Estimates, from a fitted model

Columns: ML-estimated Debye temperature Θ_D [K]; ML-estimated thermal conductivity κ [W m⁻¹ K⁻¹]
YSc2Cu9 320 35
BaCo0.8Ni1.2As2 (I4/mmm) 260 13
Bi2P3IO13 310 1.4
LuIrC2 330 16
Fe1.86Ni0.7395Co0.1305Pd0.27P 390 5.7
Pb0.88Sn0.12Se0.8Te0.2 180 1.0
Cu0.756Ca0.324Mn0.93As0.99 270 2.3
SrCu2P2 340 17
Y2Rh3S2 310 10
CaCu1.86Ge0.6P1.4 360 31
GdAgP2S6 (P-31c) 220 1.4
CuTe0.2Rh2Se3.8 190 1.8
TaNb3Se8 220 3.9
Mg2.7Cd0.3P1.4925As0.4975Te0.01 380 2.3
SrGa2Ir3 300 18
LaC10 680 46
K4Ir3S9 (P21/c) 220 2.9
Ce3Mg4Ag4 (Immm) 200 17
TiNi2Pb (Fm-3m) 220 9
Ir0.455V0.455Se2 210 3.5
TaTi 190 16
Mn7As3 300 4.1
Zn4Pt7As6 220 10
YB0.53C0.47Rh3 370 20